Task: estimate the ML-r2SCAN result for amorphous Hf58La27Zr15 oxide (remark: a learned potential made the glass).
Answer: static dielectric constant 22

Task: estimate the ML-r2SCAN result for amorphous S$_{55}$Ag$_{25}$Ge$_{20}$ (remark: a learned potential made the glass).
Answer: static dielectric constant 12

Task: estimate the ML-r2SCAN result for amorphous YO$_{0.75}$N$_{0.5}$ (remark: a learned potential made the glass).
Answer: static dielectric constant 21

Task: estimate the ML-r2SCAN result for amorphous SiO$_2$-In$_2$O$_3$-Ga$_2$O$_3$ (molar ratio 62.1:29.7:8.3) (remark: a learned potential made the glass).
Answer: static dielectric constant 9

Q: What does ML-r2SCAN give for amorphous As60Y32Al8 oxide (remark: a learned potential made the glass)?
A: The static dielectric constant is 11.

Q: What does ML-r2SCAN give for amorphous Ge38As20Sb3Ga39 (remark: a learned potential made the glass)?
A: The static dielectric constant is 21.

Task: estimate the ML-r2SCAN result for amorphous As$_{64}$Te$_{36}$ (remark: a learned potential made the glass).
Answer: static dielectric constant 23

Task: estimate the ML-r2SCAN result for amorphous Al$_{0.51}$Y$_{0.39}$Sr$_{0.1}$O$_{1.07}$N$_{0.25}$ (remark: a learned potential made the glass).
Answer: static dielectric constant 14

Task: estimate the ML-r2SCAN result for amorphous Ga79Nb21 oxide (remark: a learned potential made the glass).
Answer: static dielectric constant 13

Task: estimate the ML-r2SCAN result for amorphous Al$_2$O$_3$-P$_2$O$_5$-SiO$_2$ (molar ratio 55.7:33:11.3) (remark: a learned potential made the glass).
Answer: static dielectric constant 5.6

Q: What does ML-r2SCAN give for amorphous Si67Al21B7La5 oxide (remark: a learned potential made the glass)?
A: The static dielectric constant is 5.2.

Q: What does ML-r2SCAN give for amorphous Zr46Al23Nb17Y14 oxide (remark: a learned potential made the glass)?
A: The static dielectric constant is 20.

Task: estimate the ML-r2SCAN result for amorphous In$_2$O$_3$-doped SiO$_2$ (11.7 mol% In$_2$O$_3$) (remark: a learned potential made the glass).
Answer: static dielectric constant 5.5

Q: What does ML-r2SCAN give for amorphous Hf$_{0.9}$Si$_{0.1}$O$_{1.41}$N$_{0.4}$ (remark: a learned potential made the glass)?
A: The static dielectric constant is 20.

Q: What does ML-r2SCAN give for amorphous HfO$_2$/BaO-doped SiO$_2$ (16 mol% HfO$_2$ and 5 mol% BaO) (remark: a learned potential made the glass)?
A: The static dielectric constant is 5.7.

Q: What does ML-r2SCAN give for amorphous Te$_{48}$Se$_{27}$Ga$_{25}$ (remark: a learned potential made the glass)?
A: The static dielectric constant is 21.